According to ML-DFT (r2SCAN), tetragonal Ti$_{2}$Si$_{3}$As (No. 119) has an enthalpy of formation of -0.57 eV per atom.
At the ML-DFT (r2SCAN) level, the (11-20) surface of GdCo5Ga (R-3) shows an E$_{surf}$ of 1.78 J/m².
According to ML-r²SCAN with HSE06 band edges, the Si(111)–FeCo$_{2}$Si interface, with segregated W (remark: this method failed a lab check) has a Schottky barrier to the conduction band of 0.50 eV.
At the ML-HSE06+SOC level, a GaSb/InAlSb (In content 25%) heterostructure grown on InAs(001) (remark: this method failed a lab check) shows a barrier height for holes going from GaSb to In$_{0.25}$Al$_{0.75}$Sb of 0.25 eV.
According to ML-DFT (r2SCAN), trigonal InCo$_{3}$Cu$_{3}$BiS$_{9}$ (No. 149) has an incompressibility of 86 GPa.
At the ML-r²SCAN+rVV10 level, monoclinic C$_{7}$H$_{5}$FO$_{3}$ (No. 14) shows an effective mass of electrons of 5.3 m_0.
At the ML-r²SCAN+U level, triclinic Na$_{5}$Mn$_{3}$As$_{2}$O$_{10}$ (No. 1) (remark: without LO-TO splitting) shows a maximum zone-center phonon frequency (no LO-TO splitting) of 779 cm^-1.
According to ML-DFT (r2SCAN), the (001) tetragonal ZrMoN surface (No. 129) has a N adsorption energy (r2SCAN) of 1.38 eV.
At the ML-HSE06+SOC level, an InAlAs (In content 75%)/In$_{0.5}$Al$_{0.5}$As$_{0.75}$Sb$_{0.25}$ heterostructure grown on In$_{0.125}$Al$_{0.875}$Sb(001) (remark: this method failed a lab check) shows a barrier height for holes going from In$_{0.75}$Al$_{0.25}$As to In$_{0.5}$Al$_{0.5}$As$_{0.75}$Sb$_{0.25}$ of -0.08 eV.
At the ML-r²SCAN+rVV10 level, rhombohedral Mg$_{2}$SeS (No. 160) (temperature: 300) shows an average lattice thermal conductivity κ$_{L}$ at 300 K without isotope scattering (Boltzmann transport equation, r2SCAN) of 21.1 W/mK.
According to ML-RPBE, the (10$\bar{1}$4) rhombohedral TaCrC$_{2}$ surface (No. 166) has a H adsorption energy (RPBE) of -0.13 eV.
At the ML-DFT (r2SCAN) level, a neutral Ba-site vacancy (V$_\text{Ba}$) in hexagonal BaAl$_{2}$Ac$_{2}$ (No. 194) (Ba-rich conditions) shows a ΔE$_{f}$ of 1.53 eV.
According to ML-DFT (r2SCAN), AuY on amorphous Al2O3 (remark: a learned potential made the glass) has an unrelaxed W$_{sep}$ of 2.64 J/m².
According to ML-r²SCANh, triclinic Zr$_{3}$MnO$_{8}$ (No. 1) (remark: without LO-TO splitting) has a maximum zone-center phonon frequency (no LO-TO splitting) of 766 cm^-1.
At the ML-DFT (r2SCAN) level, rhombohedral Mg$_{3}$N$_{2}$ (No. 167) (remark: without LO-TO splitting) shows a maximum zone-center phonon frequency (no LO-TO splitting) of 602 cm^-1.
According to ML-DD-RSH-CAM, a Si-site vacancy (V$_\text{Si}$) in monoclinic Si$_{2}$O$_{3}$(SO$_{3}$) (No. 6) (remark: further charges may be stable) has a (1+/0) charge transition level above the VBM of 3.08 eV.